Machine-learned estimates follow: all values approximate what the named method would give, and none is a calculation or measurement. Some random noise has been added.

Here the dopant segregation energy (positive if the dopant prefers the semiconductor interior to every interface site) for an interface between CoSi2 and Si (110) containing Be on a host lattice site (remark: an idealized interface) is given by estimated r2SCAN as -1.9 eV.
If you need the binding energy (positive if they attract) (between neutral defects) for a Sc_Ga-V_As pair in CuAu-I ordered InGaAs2 (an ordered alloy), estimated HSE06 gives 0.5 eV.
For Mo (110)/β-gallia-structured Ga2O3 (100) with Cl at 0.20 monolayer coverage between film and substrate (remark: this method failed a lab check: a work of adhesion's change between two substrates), the film-substrate work of separation (including relaxation, with the impurity remaining on the surface where it is more stable) at the estimated r²SCAN+rVV10 level of theory is about 0.6 J/m^2.
In the estimated r2SCAN description of Te occupying one Ge site in the interfacial region of Zr3Si2/Ge (111) (remark: an idealized interface), the best-site segregation energy is about -2.9 eV.
In the estimated HSE06 description of the nearest-neighbour configuration of one Ga atom in place of a host W atom and In on the W sublattice in monolayer WS2, the binding energy (separated minus paired, all defects neutral) is about 1.2 eV.
In the case of a single Zn atom replacing Si at an interface site in the TaRu/Si (111) stack (remark: an idealized interface), the interface segregation energy from estimated r2SCAN is about -1.6 eV.
This section concerns one Te atom in place of a host Si atom at the VSi2/Si (110) interface (remark: an idealized interface), whose segregation energy (minimum dopant energy over interface sites minus its energy within the semiconductor) in estimated r2SCAN is -1.5 eV.
